The (111) surface of NiRh2S4 in Fd-3m was studied in ML-r²SCAN, where its r²SCAN adsorption energy of COOH equals -1.2 eV.

The (110) surface of Zn15PtS16 in I-42m was studied in ML-RPBE, where its hydrogen adsorption energy calculated with the RPBE functional equals -0.3 eV.

Within ML-BEEF-vdW, on RPBE's structures, the (10-3) surface of C13H19NO7 in P21 is found to have an E_ads(H) from BEEF-vdW of 0.7 eV.

a cubic HfZr₃LaN₃(100) slab in Pm-3m was studied in ML-RPBE, where its hydrogen adsorption energy calculated with the RPBE functional equals -0.7 eV.

a tetragonal BePt₄S₅(116) slab in I-4m2 was studied in ML-RPBE, where its ΔE_ads(OH) at the RPBE level equals 0.0 eV.

Within an ML model of the study of adsorption in HSE06 (starting from r2SCAN+rVV10's structures), a cubic CaO(100) slab in Fm-3m is found to have an energy of adsorption of CO from the Heyd–Scuseria–Ernzerhof (HSE06) functional of -0.3 eV.

an orthorhombic Y₆AuTe₂(100) slab in Pnma was studied in ML-RPBE, where its ΔE_ads(OH) at the RPBE level equals -2.6 eV.

Within ML-RPBE, a cubic ScN(100) slab in Fm-3m is found to have a hydrogen adsorption energy calculated with the RPBE functional of 0.1 eV.

a tetragonal BeMgSn₂P₄(102) slab in I-42m was studied in ML-r²SCAN, where its r²SCAN adsorption energy of H₂O equals -1.1 eV.

an orthorhombic Rb₄Mg₃O₁₀(010) slab in Cmce was studied in ML-RPBE, where its chlorine adsorption energy calculated with the RPBE functional equals -0.4 eV.

Within an ML model of the study of adsorption in HSE06 (starting from r2SCAN's structures), a chalcopyrite ZnSiSb₂(110) slab is found to have a HSE06 ΔE_ads(O) of -0.1 eV.

a monoclinic YAu₄P₂F(001) slab in P2₁/m was studied in an ML model of the study of adsorption in HSE06+D4 (starting from r2SCAN's structures), where its O adsorption energy (HSE06+D4) equals 1.1 eV.

Within an ML model of the study of adsorption in HSE06+D4 (starting from r2SCAN+rVV10's structures), an orthorhombic ScPd₃Au₂(113) slab in Cmmm is found to have an energy of adsorption of CO from the D4-corrected HSE06 hybrid functional of -1.5 eV.

a trigonal Zr₃Sc₃In₂Fe₁₆(10-10) slab in P3m1 was studied in ML-RPBE, where its ΔE_ads(COOH) at the RPBE level equals -2.0 eV.

Within ML-r²SCAN, a tetragonal CaCu₂Ge₂(101) slab in I4/mmm is found to have an energy of fluorine adsorption with the regularized-restored SCAN (r²SCAN) functional of -2.1 eV.

Within ML-RPBE, a cubic Ni₃Ge₇(111) slab in Im-3m is found to have a hydrogen adsorption energy calculated with the RPBE functional of 0.2 eV.